ML estimates for possibly hypothetical materials.

ML-r2SCAN+rVV10 with HSE06 band edges predicts that P4_2/mnm CoF2(101) covered by P6_3/mmc Nb4AlC3(0001) (remark: this method failed a lab check) has an n-type Schottky barrier height of 2.51 eV.
ML-r2SCAN predicts that the (10-10) facet of CaInPt (#189) has a surface energy of 0.99 J/m^2.
ML-r2SCAN gives BeFeMoRu (#216) a formation energy per atom of -0.05 eV atom⁻¹.
ML-r2SCAN predicts that the (100) facet of AlCSr3 (#221) has a workfunction of 2.70 eV.
ML-r2SCAN+rVV10 predicts that a film of Cmmm BiTi8O7(010) on Pnma SrCaSi(100) (remark: this method failed a lab check) has an ideal work of separation of 0.98 J/m^2.
ML-r2SCAN+rVV10 with HSE06 band edges gives the Cmce Ba2PdF6(100)/F-43m InP(110) heterojunction a valence band offset of Ba2PdF6 with respect to InP of -2.86 eV.
ML-r2SCAN gives Ca4Hf2Mo2O13Sr2 (#15) a valence-band hole effective mass of 8.0 m_0.
ML-r2SCAN with HSE06 band edges predicts that a La2Sb/Si(100) Schottky contact (remark: this method failed a lab check) has an n-type Schottky barrier height of 0.13 eV.
ML-r2SCAN+rVV10 with HSE06 band edges predicts that P4_2/mnm ZnSb2O6(100) covered by P-3m1 PtSe2(0001) (remark: this method failed a lab check) has an n-type Schottky barrier height of -0.25 eV.
ML-r2SCAN+rVV10 with HSE06 band edges gives a Mn_Al center in Al3GaSb4 (#215) (remark: further charges may be stable) a (-/0) charge transition level above the VBM of 0.18 eV.
ML-r2SCAN gives Ba3O2Br (P-3m1) an electron-phonon resistivity at 300 K of 70 μΩ·cm.
ML-r2SCAN+rVV10 with HSE06 band edges predicts that the F-43m AlAs(110)/I-42m Cu2CdSnS4(001) heterojunction has a valence band offset of AlAs with respect to Cu2CdSnS4 of -0.37 eV.
ML-r2SCAN on a learned potential's paths gives O migration by the vacancy mechanism in Sr4ON2 (P4122) (path: the easiest) an activation barrier for hopping of 1.87 eV.
ML-HSE06 predicts that a Co_Cd center in Cd4Se3Te (#215) (remark: further charges may be stable) has a (0/+) charge transition level above the VBM of 0.01 eV.
ML-r2SCAN+rVV10 gives AlCd3InTe6 (#146) a compression modulus of 30.5 GPa.
ML-r2SCAN+rVV10 gives monolayer WSi2N4 on HfN(100) a rigid work of separation of 0.70 J/m^2.
ML-r2SCAN predicts that Co2LaY2 (#65) has a compression modulus of 50.7 GPa.
ML-r2SCAN+rVV10 with HSE06 band edges predicts that the P-4m2 AlGaAs2(001) [zincblende (100)]/P-3m1 Ba5Nb4O15(0001) heterojunction has a valence band offset of AlGaAs2 with respect to Ba5Nb4O15 of 3.45 eV.
ML-r2SCAN+rVV10 gives amorphous Hf0.68Si0.17Sc0.11Al0.04O1.93 (remark: a learned potential made the glass) an elastic modulus (E) of 132 GPa.
ML-HSE06 gives CsH3PtSr (#194) a predicted bandgap energy of 2.47 eV.
ML-HSE06 predicts that a H_i center in Ag2CaSe4Si (#23) (remark: further charges may be stable) has a (-/0) charge transition level above the VBM of 0.00 eV.
ML-r2SCAN with HSE06 band edges gives a F_O center in O4TaY (#13) (remark: further charges may be stable) a (0/+) charge transition level above the VBM of 4.65 eV.
ML-r2SCAN+rVV10 with HSE06 band edges gives I-42d CuAlTe2(110) covered by Pm-3m RuAl(100) (remark: this method failed a lab check) an n-type Schottky barrier height of 1.36 eV.
ML-r2SCAN+rVV10 with HSE06 band edges gives a P_Te center in Te2Tl2Zn (#15) (at the allowed chemical potentials that minimize its formation energy) (remark: further charges may be stable) a ΔH_f (E_F = E_VBM + E_g/2) of 0.35 eV.